Machine-learning estimates, not calculations

Pm-3m TiRu(100)/P-3m1 MgCl2(0001) interface / estimated r2SCAN+rVV10 (remark: this method failed a lab check: work of separation) / work of separation W_sep: 0.53 J m-2
I-4 Ni3P(100) on Fm-3m CsF(100) / estimated r2SCAN+rVV10 (remark: this method failed a lab check: work of separation) / work of separation W_sep: 0.62 J m-2
Pnnm In4Te3(010)/F-43m CdSe(110) interface / estimated r2SCAN+rVV10 / work of separation W_sep: 0.37 J m-2
P4/mmm MnPt(110)/Fd-3m LaMg2(111) interface / estimated r2SCAN+rVV10 / work of separation W_sep: 2.88 J m-2
P63/mmc Er(0001) on Fm-3m ZrO2(111) / estimated r2SCAN+rVV10 (remark: this method failed a lab check: work of separation) / work of separation W_sep: 2.32 J m-2
Pm-3m FeCo(110) on I-43d Y2C3(100) / estimated r2SCAN+rVV10 / work of separation W_sep: 2.63 J m-2
Pm-3m SrHg(111) on P-3m1 MgCl2(0001) / estimated r2SCAN+rVV10 (remark: this method failed a lab check: work of separation) / work of separation W_sep: 0.3 J m-2
R-3m CuInO2(01-12)/P3m1 CuScS2(11-20) interface / estimated r2SCAN+rVV10 / work of separation W_sep: 1.1 J m-2
I4/mmm In(001) on Pm-3m BaNbO3(100) / estimated r2SCAN+rVV10 / work of separation W_sep: 1 J m-2
P63/mmc Lu(0001) on Fd-3m YIr2(111) / estimated r2SCAN+rVV10 / work of separation W_sep: 3.93 J m-2
P4/mbm Hf3Si2(110)/P4/mmm NbIr(101) interface / estimated r2SCAN+rVV10 / work of separation W_sep: 4.58 J m-2
Pmmn Cu3Al(100) on Pnma BaSi2O5(100) / estimated r2SCAN+rVV10 (remark: this method failed a lab check: work of separation) / work of separation W_sep: 0.42 J m-2
P6_3/mmc Ta2AlC(0001)/Cmc2_1 MoP2(010) interface / estimated r2SCAN+rVV10 / work of separation W_sep: 3.35 J m-2
Pm-3m RbAu(100)/Fm-3m AgCl(100) interface / estimated r2SCAN+rVV10 / work of separation W_sep: 0.72 J m-2
Pm-3m MgAu(110)/R-3m PtCoO2(0001) interface / estimated r2SCAN+rVV10 / work of separation W_sep: 4.16 J m-2
Cmcm YSi(010)/Immm V3B4(001) interface / estimated r2SCAN+rVV10 / work of separation W_sep: 2.54 J m-2